Values estimated by a neural network for known or invented materials (not simulated directly)

[ML-DFT-r2SCAN] Be2SnO2Se2 in I4/mmm: electron effective mass = 0.236 m_e
[ML-DFT-r2SCAN] Bi3 O12 Sb1 Sc4 in C2/m: electron effective mass = 0.70 m_e
[ML-r2SCAN+rVV10] Cd2InAlSe5 in Cmc21: electron effective mass = 0.172 m_e
[ML-r2SCAN+U] Cl1 Fe1 H2 O10 P2 V1 in P1: electron effective mass = 7.4 m_e
[ML-r2SCAN+U] Mg(ZnO)2(AsO4)2·4H2O in I4/m: electron effective mass = 0.47 m_e
[ML-DFT-r2SCAN] Al1 Br1 Cl3 Rh1 Se1 in F-43m: electron effective mass = 1.00 m_e
[ML-DFT-r2SCAN] Ba9 Gd1 Ir3 O18 Y2 in P-31m: electron effective mass = 1.43 m_e
[ML-DFT-r2SCAN] C3 Nd3 O25 Te2 Zr6 in Pnma: electron effective mass = 7.4 m_e
[ML-r2SCAN+rVV10] C32H28CuAs4O8 in C2: electron effective mass = 22.2 m_e
[ML-r2SCAN+U+rVV10] Cl2 Co2 Mn1 O6 in C2/m: electron effective mass = 3.0 m_e
[ML-r2SCAN+rVV10] As4 Si11 in F-43m: electron effective mass = 0.34 m_e
[ML-DFT-r2SCAN] Co1 S4 Se4 Y2 Zn4 in P1: electron effective mass = 7.0 m_e
[ML-r2SCAN+rVV10] As6 K2 Rb1 Sc2 U1 in P-1: electron effective mass = 5.8 m_e
[ML-DFT-r2SCAN] Ga1 Mo1 O6 Y1 in I41/a: electron effective mass = 2.02 m_e
[ML-r2SCAN+rVV10] K1 Na1 Se3 Zr1 in Cmcm: electron effective mass = 0.74 m_e
[ML-r2SCAN+rVV10] Au1 Ca1 Ho1 Se2 Te1 in Cmcm: electron effective mass = 0.71 m_e
[ML-DFT-r2SCAN] Bi5 Na3 O10 Zn1 in P21/c: electron effective mass = 0.76 m_e
[ML-r2SCAN+U] SrCu3Mn4O12 in Im-3: electron effective mass = 0.95 m_e
[ML-DFT-r2SCAN] F1 O2 V1 in Amm2: electron effective mass = 1.33 m_e
[ML-DFT-r2SCAN] Ca9 N12 Nb2 in P-1: electron effective mass = 3.1 m_e
[ML-DFT-r2SCAN] Cs3 O6 Th2 in R-3: electron effective mass = 0.83 m_e
[ML-r2SCAN+rVV10] C2H5AuN in P21/c: electron effective mass = 0.67 m_e
[ML-DFT-r2SCAN] Mo1 N2 in Fd-3m: electron effective mass = 0.249 m_e
[ML-r2SCAN+U] Cr2 Mo4 O9 in P-3: electron effective mass = 6.7 m_e